Machine-learning estimates, not calculations

compound & space group & case & method & remark & result \\
\hline
C & Fd-3m & nearest-neighbor pair of interstitial Cu and an extra, interstitial C atom & surrogate HSE06 & shallow levels aren't counted & +1/0 level, VBM-referenced 1.87 eV \\
β-Ga2O3 & - & nearest-neighbour configuration of Y substituting for Ga and one Ta atom in place of a host Ga atom & estimated HSE06 & - & E_B (neutral) 0.15 eV \\
wurtzite GaN & P63mc & first-neighbour pair formed by P substituting for Ga and a single F interstitial & ML-estimated HSE06 & - & binding energy (Fermi level at the valence band's top) -0.35 eV \\
wurtzite AlN & - & complex of a C atom occupying a N site and Nb on the Al site & ML-HSE06 & shallow levels aren't counted & transition level above valence band (+1/0) 3.88 eV \\
α-Al2O3 & - & Mg occupying one Al site with Li on the Al sublattice as its nearest neighbour & ML-predicted HSE06 & shallow levels aren't counted & energy of the -1/-2 transition below the conduction band bottom 6.4 eV \\
h-BN & P63/mmc & nearest-neighbor pair of phosphorus at a nitrogen site and magnesium in place of one boron atom & ML-HSE06 & - & binding energy of the +4 complex 4.26 eV \\
α-quartz SiO2 & - & F_O substitutional defect next to Cu at an interstitial site & ML-HSE06 & - & complex binding energy, F_O(-1) + Cu_i(+1) → F_O–Cu_i(0) 2.59 eV \\
zinc-blende ZnS & - & Ge at a site normally held by Zn and a single Si atom replacing Zn side by side & ML-predicted HSE06 & - & binding energy (attraction positive) for Ge_Zn(+2) + Si_Zn(+2) → Ge_Zn–Si_Zn(+4) -1.66 eV \\
anatase TiO2 & - & carbon in place of one oxygen atom paired with a cobalt interstitial & ML-HSE06 & shallow levels aren't counted & position of the +5/+3 level above the VBM 2.86 eV \\
4H-SiC & P63mc & nearest-neighbor pair of a Co atom at an interstitial site and a B atom occupying a Si site & ML-HSE06 & - & defect-pair binding energy for B_Si(-1) + Co_i(+2) → B_Si–Co_i(+1) 2.19 eV \\
TiSi2 & - & Li_Ti-V_Ti pair, C54 & estimated r2SCAN & - & diffusion barrier 3.11 eV \\
bromellite (BeO) & - & Hf_Be-Si_O pair & ML-estimated HSE06 & shallow levels aren't counted & (+6/+5) level measured from the valence band maximum 1.18 eV \\